Formula & Symmetry & System & Theory & Remark & Result \\
\hline
Nb3AlC & P-1 & (001) face & ML-r²SCAN & - & surface energy 2.4 J/m2 \\
AuGeTe2 & Pmm2 & (010) face & ML-r²SCAN & - & work function 4.7 eV \\
a-Te0.64Mo0.36 & - & - & ML-r²SCAN with HSE06's shift & a learned potential made the glass; this method failed a lab check & estimated Tauc gap 1.3 eV \\
AlPSeS3 & P1 & - & ML-HSE & - & estimated band gap 3.0 eV \\
TiB(210)/Nb(110) interface & - & - & ML-r²SCAN+rVV10 & this method failed a lab check & work of separation 4.5 J/m² \\
zinc diselenide & Pa-3 & - & ML-HSE & without LO-TO splitting & highest zone-center phonon 276 cm-1 \\
hexagonal Ti(0001) on hexagonal Ru(0001) & - & - & ML-r²SCAN+rVV10 & this method failed a lab check & work of separation 6.0 J/m² \\
amorphous Si62Al38 oxynitride with 29% N & - & - & ML-r²SCAN+rVV10 & a learned potential made the glass & density 2.8 g/cm³ \\
Fm-3m Pd(111) on P6/mmm ZrB2(0001) & - & - & ML-r²SCAN+rVV10 & this method failed a lab check & work of separation 5.6 J/m² \\
amorphous Si20Sb13Se28Te39 & - & - & ML-r²SCAN+rVV10 & a learned potential made the glass & density 4.5 g/cm³ \\
a-Al0.65Si0.2Zr0.15O1.68 & - & - & ML-r²SCAN+rVV10 & a learned potential made the glass & Young's modulus 130 GPa \\
NiCoGe & I4/mmm & (112) face & ML-r²SCAN & - & adsorption energy of H2O by r2SCAN -0.6 eV \\